These calculated values have been blurred a little, so none is exact

α-Al2O3, Zn–Y complex (Zn_Al–Y_Al) | approximate HSE06 hybrid DFT | transition level below conduction band (0/-1) 7.14 eV
baddeleyite (ZrO2), N–Mg complex (N_O–Mg_Zr) | approximate HSE06 hybrid DFT | transition level below conduction band (+2/+1) 3.25 eV
α-quartz SiO2 in P3221, no. 154, Li–S complex (Li_i–S_O) | approximate HSE06 hybrid DFT (remark: S_O–Li_i(+1) is lower with its parts further apart) | binding energy (positive if they attract) (S_O(0) + Li_i(+1) → S_O–Li_i(+1)) -0.54 eV
monoclinic HfO2, vacancy–vacancy complex (V_O–V_Hf) | approximate HSE06 hybrid DFT (remark: the host may rearrange around v_Hf–v_O(0); the host may rearrange around v_Hf(-2)) | binding energy (positive if they attract) (v_Hf(-2) + v_O(+2) → v_Hf–v_O(0)) 2.29 eV
C in Fd-3m, no. 227, H–vacancy complex (H_i–V_C) | approximate HSE06 hybrid DFT | transition level below conduction band (-1/-2) 0.6 eV
HfSiO4 in I41/amd, no. 141, Y–Si complex (Y_Hf–Si_Hf) | approximate HSE06 hybrid DFT | binding energy (positive if they attract) (between neutral defects) 0.56 eV
zinc-blende GaAs in F-43m, no. 216, In–Cu complex (In_Ga–Cu_Ga) | approximate HSE06 hybrid DFT | transition level above valence band (-1/-2) 1.04 eV
Si-I, N–N complex (N_i–N_i) | approximate HSE06 hybrid DFT | binding energy (positive if they attract) (between neutral defects) 4.1 eV
rhombohedral perovskite AlLaO3, H–vacancy complex (H_i–V_O) | approximate HSE06 hybrid DFT (remark: the atom fills the vacancy) | binding energy (positive if they attract) (Fermi level at the conduction band's bottom) 1.39 eV
bulk 2H-MoS2, interstitial Li (Li_i) diffusion, 1+ charge state | approximate r2SCAN meta-GGA | migration barrier (within the (0 0 1) plane) 0.77 eV
wurtzite AlN in P63mc, no. 186, vacancy–Ge complex (V_N–Ge_Al) | approximate HSE06 hybrid DFT (remark: Ge_Al–v_N(+4) may not be converged; at or just beyond a band edge in HSE06) | transition level above valence band (+4/+3) 0.51 eV
hexagonal BN, interstitial In (In_i) diffusion, 1+ charge state | approximate r2SCAN meta-GGA | migration barrier (within the (0 0 1) plane) 0.15 eV
wurtzite GaN in P63mc, C on Ga's site next to a vacancy of Ga | approximate HSE06 hybrid DFT | binding energy (positive if they attract) (C_Ga(+1) + v_Ga(+1) → C_Ga–v_Ga(+2)) 0.75 eV
TiO2 in I41/amd, Pt migration by the interstitial mechanism, anatase, charge +2 | approximate r2SCAN meta-GGA | migration barrier (in all three dimensions) 1.66 eV
bixbyite In2O3 in Ia-3, Mg on In's site next to Ti on In's site | approximate HSE06 hybrid DFT | binding energy (positive if they attract) (Fermi level at mid-gap) 0.58 eV
bixbyite Y2O3, interstitial Cu (Cu_i) diffusion, 1+ charge state | approximate r2SCAN meta-GGA (remark: The test that the top is a first-order saddle didn't settle) | migration barrier (in all three dimensions) 0.72 eV